Rough figures, taken from calculations and perturbed at random

According to approximate HSE06, a complex of C at an O site and a Li_i interstitial in β-Ga2O3 (remark: C_O–Li_i(+5) may not be converged; the host may rearrange around C_O–Li_i(+4); the host may rearrange around C_O–Li_i(+5)) has a transition level below conduction band (+5/+4) of 2.61 eV.